Surrogate-model predictions

ML-estimated hybrid DFT (HSE06) run on w-AlN, Zn–Mn complex (Zn_Al–Mn_Al) finished: binding energy (Mn_Al (q = 0) + Zn_Al (q = -1) -> (Mn_Al-Zn_Al) (q = -1), positive means attraction) = 0.19 eV
ML-predicted hybrid DFT (HSE06) run on α-Al2O3, N–Li complex (N_O–Li_Al) finished: binding energy (Fermi level at the conduction band minimum, positive means attraction) = -1.43 eV
ML-predicted hybrid DFT (HSE06) run on HfO2 (Pca21, #29), K–Lu complex (K_i–Lu_Hf) finished: binding energy (Fermi level in the middle of the gap, positive means attraction) = 0.31 eV
ML-hybrid DFT (HSE06) run on wurtzite ZnO (P63mc, #186), Sb–Li complex (Sb_Zn–Li_Zn) finished: binding energy (neutral defects, positive means attraction) = 3.03 eV
ML-hybrid DFT (HSE06) run on 4H-SiC (P63mc), Al on Si's site next to interstitial Be finished: binding energy (Al_Si (q = -1) + Be_i (q = +2) -> (Al_Si-Be_i) (q = +1), positive means attraction) = 1.57 eV
ML-hybrid DFT (HSE06) run on 2H-MoS2, O–Mg complex (O_i–Mg_Mo) finished: binding energy (Mg_Mo (q = -3) + O_i (q = 0) -> (Mg_Mo-O_i) (q = -3), positive means attraction) = 0.15 eV
ML-hybrid DFT (HSE06) run on zinc-blende Si0.5Ge0.5 (F-43m, #216), Se–P complex (Se_Ge–P_Ge), an ordered alloy finished: binding energy (neutral defects, positive means attraction) = 0.37 eV
ML-estimated hybrid DFT (HSE06) run on ZnTe (F-43m, #216), Co–P complex (Co_i–P_Te) finished: binding energy (neutral defects, positive means attraction) = 2.66 eV
ML-estimated hybrid DFT (HSE06) run on cubic CdTe, Ta–Hf complex (Ta_Cd–Hf_Cd) finished: binding energy (Hf_Cd (q = 0) + Ta_Cd (q = +1) -> (Hf_Cd-Ta_Cd) (q = +1), positive means attraction) = 0.13 eV
ML-predicted hybrid DFT (HSE06) run on hafnon (HfSiO4), Zr–Si complex (Zr_Hf–Si_Hf) finished: binding energy (Fermi level at the conduction band minimum, positive means attraction) = -0.26 eV
ML-hybrid DFT (HSE06) run on zinc-blende GaAs (F-43m, #216), N–Cr complex (N_i–Cr_i) finished: binding energy (neutral defects, positive means attraction) = 1.55 eV
ML-estimated hybrid DFT (HSE06) run on InGaZnO4 (P2/m), Li on Ga's site next to Sc on Ga's site, an ordered alloy finished: binding energy (Li_Ga (q = -2) + Sc_Ga (q = 0) -> (Li_Ga-Sc_Ga) (q = -2), positive means attraction) = 0.09 eV
ML-hybrid DFT (HSE06) run on ordered Hf0.5Zr0.5O2 (Pc, #7), Ta–Sc complex (Ta_Hf–Sc_Zr), an ordered alloy finished: binding energy (Sc_Zr (q = -1) + Ta_Hf (q = -4) -> (Sc_Zr-Ta_Hf) (q = -5), positive means attraction) = -0.39 eV
ML-hybrid DFT (HSE06) run on α-quartz SiO2, N–Al complex (N_i–Al_Si) finished: binding energy (Al_Si (q = -1) + N_i (q = -1) -> (Al_Si-N_i) (q = -2), positive means attraction) = -1.11 eV
ML-estimated hybrid DFT (HSE06) run on diamond (C), Zr–Be complex (Zr_C–Be_C) finished: binding energy (Fermi level at the conduction band minimum, positive means attraction) = -0.81 eV
surrogate hybrid DFT (HSE06) run on monoclinic ZrO2, Mg–B complex (Mg_Zr–B_Zr) finished: binding energy (B_Zr (q = -1) + Mg_Zr (q = 0) -> (B_Zr-Mg_Zr) (q = -1), positive means attraction) = 1.15 eV
ML-predicted hybrid DFT (HSE06) run on 2H-WSe2, Cu–Cl complex (Cu_i–Cl_Se) finished: binding energy (Cl_Se (q = 0) + Cu_i (q = +1) -> (Cl_Se-Cu_i) (q = +1), positive means attraction) = 0.1 eV
ML-predicted hybrid DFT (HSE06) run on β-Si3N4 (P63/m), Ag on Si's site next to Fe on Si's site finished: binding energy (neutral defects, positive means attraction) = 0.73 eV
ML-estimated hybrid DFT (HSE06) run on CuAu-I ordered In0.5Ga0.5As (P-4m2, #115), Zn–Cd complex (Zn_Ga–Cd_Ga), an ordered alloy finished: binding energy (Fermi level at the valence band maximum, positive means attraction) = -0.02 eV
ML-estimated hybrid DFT (HSE06) run on α-Ge, Be–Te complex (Be_i–Te_Ge) finished: binding energy (Fermi level at the conduction band minimum, positive means attraction) = 0.56 eV
ML-estimated hybrid DFT (HSE06) run on hexagonal GeO2, pair made of vanadium at an interstitial site and a S-on-O substitution finished: binding energy (Fermi level in the middle of the gap, positive means attraction) = 0.19 eV
ML-estimated hybrid DFT (HSE06) run on wurtzite GaN (P63mc), K on Ga's site next to interstitial Na finished: binding energy (K_Ga (q = -2) + Na_i (q = +1) -> (K_Ga-Na_i) (q = -1), positive means attraction) = 1.27 eV
ML-hybrid DFT (HSE06) run on bixbyite In2O3 (Ia-3, #206), La–Hf complex (La_In–Hf_In) finished: binding energy (Hf_In (q = +1) + La_In (q = +1) -> (Hf_In-La_In) (q = +2), positive means attraction) = -0.11 eV
ML-predicted hybrid DFT (HSE06) run on diamond cubic Si, O–O complex (O_i–O_i) finished: binding energy (O_i (q = 0) + O_i (q = 0) -> (O_i-O_i) (q = 0), positive means attraction) = 0.64 eV
ML-hybrid DFT (HSE06) run on zinc-blende InP (F-43m, #216), Cd–As complex (Cd_In–As_In) finished: binding energy (As_In (q = +1) + Cd_In (q = -1) -> (As_In-Cd_In) (q = 0), positive means attraction) = 0.37 eV
surrogate hybrid DFT (HSE06) run on 2H-WS2 (P63/mmc), Ca on W's site next to Mo on W's site finished: binding energy (neutral defects, positive means attraction) = 0.07 eV
estimated hybrid DFT (HSE06) run on antiferrodistortive SrTiO3, Ta–Ag complex (Ta_Sr–Ag_Sr) finished: binding energy (Ag_Sr (q = 0) + Ta_Sr (q = +3) -> (Ag_Sr-Ta_Sr) (q = +3), positive means attraction) = 0.16 eV
ML-estimated hybrid DFT (HSE06) run on β-Ga2O3 (C2/m, #12), Ga–Mg complex (Ga_i–Mg_Ga) finished: binding energy (Mg_Ga (q = -1) + Ga_i (q = +3) -> (Mg_Ga-Ga_i) (q = +2), positive means attraction) = 2 eV
ML-predicted hybrid DFT (HSE06) run on zinc-blende ZnSe (F-43m), vacancy of Se next to interstitial C finished: binding energy (V_Se (q = 0) + C_i (q = 0) -> (V_Se-C_i) (q = 0), positive means attraction) = 1.71 eV
ML-hybrid DFT (HSE06) run on ceria (CeO2) (Fm-3m, #225), C–As complex (C_i–As_O) finished: binding energy (As_O (q = +1) + C_i (q = +4) -> (As_O-C_i) (q = +5), positive means attraction) = 0.3 eV